CrRb₃Cl₆ (R3̄c) (at 300 kelvin) was studied in ML-r2SCAN+U+rVV10, where its isotopically pure lattice thermal conductivity equals 0.65 W/mK.
Within ML-r²SCAN, Ga₂BaTe₄ (I4̄) is found to have an average lattice thermal conductivity κ_L at 300 K without isotope scattering (Boltzmann transport equation, r2SCAN) of 0.91 W/mK.
Within ML-r2SCAN+rVV10, KCuB2Au2S (R-3m) (at 300 K) is found to have an isotopically pure lattice thermal conductivity of 2.50 W/mK.
Within ML-r²SCAN, MgBe₂P₂O₈ (R3) (at 300 kelvin) is found to have an isotopically pure lattice thermal conductivity of 13.1 W/mK.
Within ML-r2SCAN+rVV10, ZnAl4As4S (R3m) is found to have an average lattice thermal conductivity κ_L at 300 K without isotope scattering (Boltzmann transport equation, r2SCAN) of 23.3 W/mK.
Within ML-r2SCAN+U, NpMnBaO₅ (C2/c) (at 300 kelvin) is found to have an isotopically pure lattice thermal conductivity of 3.20 W/mK.
Within ML-r²SCAN, La₂CaBaO₂F₆ (Pmma) (at 300 kelvin) is found to have an isotopically pure lattice thermal conductivity of 2.01 W/mK.
Within ML-r2SCAN+rVV10, Sn₂CuAgRhZr₂Li (R3m) is found to have an average lattice thermal conductivity κ_L at 300 K without isotope scattering (Boltzmann transport equation, r2SCAN) of 1.33 W/mK.
Within ML-r2SCAN+rVV10, CaCl2 (P-62m) (at 300 K) is found to have an isotopically pure lattice thermal conductivity of 1.19 W/mK.
Within ML-r²SCAN, Zn₂Cd₂PSeSBr (P222₁) (temperature: 300) is found to have an average lattice thermal conductivity κ_L at 300 K without isotope scattering (Boltzmann transport equation, r2SCAN) of 2.02 W/mK.
Within ML-r²SCAN, Bi2CdO4 (P-3m1) (temperature: 300) is found to have an average lattice thermal conductivity κ_L at 300 K without isotope scattering (Boltzmann transport equation, r2SCAN) of 2.65 W/mK.
Li2Tl2Te2SeS (I212121) was studied in ML-r2SCAN+rVV10, where its average lattice thermal conductivity κ_L at 300 K without isotope scattering (Boltzmann transport equation, r2SCAN) equals 1.52 W/mK.
Be₂PoTe (I4̄2d) (temperature: 300) was studied in ML-r²SCAN, where its average lattice thermal conductivity κ_L at 300 K without isotope scattering (Boltzmann transport equation, r2SCAN) equals 38 W/mK.
Within ML-r2SCAN+rVV10, ordered Mg₀.₈Zn₀.₂Se (I4̄) (temperature: 300) is found to have an average lattice thermal conductivity κ_L at 300 K without isotope scattering (Boltzmann transport equation, r2SCAN) of 15.1 W/mK.
Cu₂Mg₂Sr₃P₄ (P3̄m1) (temperature: 300) was studied in ML-r2SCAN+rVV10, where its average lattice thermal conductivity κ_L at 300 K without isotope scattering (Boltzmann transport equation, r2SCAN) equals 4.9 W/mK.
Na2CaP2O7 (P-1) (at 300 K) was studied in ML-r²SCAN, where its isotopically pure lattice thermal conductivity equals 1.25 W/mK.
Within ML-r2SCAN+rVV10, CsTaOCl4 (C2) (at 300 K) is found to have an isotopically pure lattice thermal conductivity of 1.12 W/mK.
Within ML-r2SCAN+rVV10, AuMgRbSe₂ (Cmme) is found to have an average lattice thermal conductivity κ_L at 300 K without isotope scattering (Boltzmann transport equation, r2SCAN) of 0.68 W/mK.
CdHgSO (C2/m) was studied in ML-r²SCAN, where its average lattice thermal conductivity κ_L at 300 K without isotope scattering (Boltzmann transport equation, r2SCAN) equals 2.08 W/mK.
ScYO₃ (Pnma) was studied in ML-r²SCAN, where its average lattice thermal conductivity κ_L at 300 K without isotope scattering (Boltzmann transport equation, r2SCAN) equals 3.9 W/mK.
Within ML-r²SCAN, BaYBO₃F₂ (P6₃/m) (at 300 kelvin) is found to have an isotopically pure lattice thermal conductivity of 1.58 W/mK.
MgAl2Te4 (P21/c) (temperature: 300) was studied in ML-r²SCAN, where its average lattice thermal conductivity κ_L at 300 K without isotope scattering (Boltzmann transport equation, r2SCAN) equals 2.28 W/mK.
OsSbTe (P2₁/c) was studied in ML-r2SCAN+rVV10, where its average lattice thermal conductivity κ_L at 300 K without isotope scattering (Boltzmann transport equation, r2SCAN) equals 24.2 W/mK.
BaB₄Se₇ (I4mm) (at 300 kelvin) was studied in ML-r2SCAN+rVV10, where its isotopically pure lattice thermal conductivity equals 2.67 W/mK.
Within ML-r2SCAN+rVV10, Bi₂In₆Se₅S₆ (Pnnm) (at 300 kelvin) is found to have an isotopically pure lattice thermal conductivity of 1.27 W/mK.
Within ML-r²SCAN, AcTlO₃ (P2₁/m) is found to have an average lattice thermal conductivity κ_L at 300 K without isotope scattering (Boltzmann transport equation, r2SCAN) of 5.8 W/mK.
NASICON-type Hf₂Na₄Si₃O₁₂ (at 300 kelvin) was studied in ML-r²SCAN, where its isotopically pure lattice thermal conductivity equals 1.41 W/mK.
V₈BeMg₃O₁₈ (P1̄) (at 300 kelvin) was studied in ML-r2SCAN+U, where its isotopically pure lattice thermal conductivity equals 11.3 W/mK.
Within ML-r2SCAN+rVV10, Ca₃P₂S₈ (P3̄m1) (temperature: 300) is found to have an average lattice thermal conductivity κ_L at 300 K without isotope scattering (Boltzmann transport equation, r2SCAN) of 0.99 W/mK.
AuRb₃Br₆ (Immm) (at 300 kelvin) was studied in ML-r2SCAN+rVV10, where its isotopically pure lattice thermal conductivity equals 0.33 W/mK.
CuLa₃O₆ (P2/m) (at 300 kelvin) was studied in ML-r²SCAN, where its isotopically pure lattice thermal conductivity equals 5.2 W/mK.
InAgGeS₃ (Cmcm) was studied in ML-r²SCAN, where its average lattice thermal conductivity κ_L at 300 K without isotope scattering (Boltzmann transport equation, r2SCAN) equals 1.06 W/mK.